# Estimates from a network trained on simulations for real and hypothetical materials (not first-principles results)

With ML-r²SCAN, we obtain for the (11-1) surface of Mg2Pt2Co (C2/c) an E_surf of 1.4 J/m^2.
With ML-r²SCAN with HSE06 band edges, we obtain for antisite Se on the Te sublattice (SeTe) in monoclinic Mg₃SeTe₂ (Cc, No. 9) (remark: further charges may be stable) a (0/−) charge transition level above the VBM of 3.4 eV.
Calculations on tetragonal LaSeSn (P4/nmm, No. 129) with ML-r²SCAN yield a predicted bandgap energy of 0.0 eV.
Calculations on a neutral O vacancy in Yb2Ru2O7 (Fd-3m) (O-rich) with ML-r²SCAN yield an E_form of 3.5 eV.
Calculations on orthorhombic Al₂BO₆V (Pnma, No. 62) with ML-r²SCAN+U (remark: without LO-TO splitting) yield a highest phonon wavenumber at q = 0 (without LO–TO splitting) of 1114 cm⁻¹.
Calculations on Ac3Au3As4 (I-43d) with ML-r²SCAN, quasi-harmonic to first order yield a r²SCAN orientation-averaged coefficient of linear thermal expansion at 300 K of 16 10⁻⁶/K.
Calculations on amorphous Ti-La-Ge-O (cation ratio Ti:La:Ge = 72:20:8) with ML-r²SCAN (remark: a learned potential made the glass) yield a zero-frequency dielectric constant of 26.
With ML-r²SCAN, we obtain for Mg8B4PtAu3 (I4/mmm) a ΔHf of -0.3 eV per atom.
Calculations on the GaSb–In₀.₀₆₂₅Al₀.₀₆₂₅Ga₀.₈₇₅Sb heterointerface, strained to GaSb (001) with ML-HSE06 with spin–orbit coupling (remark: this method failed a lab check) yield a CBM of In₀.₀₆₂₅Al₀.₀₆₂₅Ga₀.₈₇₅Sb relative to GaSb of 0.0 eV.
With an ML model of the study of adsorption in HSE06+D4 (starting from r²SCAN's structures), we obtain for the (111) face of monoclinic BiRh₆Sn₅ (P2₁/m, No. 11) a HSE06+D4 adsorption energy of sulfur of -1.2 eV.
With ML-r²SCAN+rVV10 with HSE06 band edges, we obtain for a film of orthorhombic Hf₃AlN (001) on cubic NiO (100) (remark: this method failed a lab check) an n-type Schottky barrier height of 2.2 eV.
With ML-r²SCAN+rVV10 with HSE06 band edges, we obtain for a film of orthorhombic ScSi (001) on trigonal Nd₂O₂S (0001) (remark: this method failed a lab check; 4f levels left out) an n-type Schottky barrier height of 0.9 eV.
Calculations on tetragonal Fe₂ScSi₂ (P4/nmm, No. 129) with ML-r²SCAN yield a r2SCAN plasma frequency of 3.3 eV.
Calculations on interstitial P in TaTe4I (P-1) (in the growth that favours it most) with ML-r²SCAN+rVV10 with HSE06 band edges (remark: further charges may be stable) yield a formation energy (EF = Eg/2) of 1.5 eV.
With ML-r²SCAN, we obtain for tetragonal LiMn₂ (I4/mmm, No. 139) an average linear thermal expansion coefficient at 300 K of 23 10⁻⁶/K.
Calculations on hexagonal BaCu₂ (P6/mmm, No. 191) with ML-r²SCAN+rVV10 yield a bulk modulus K of 46 GPa.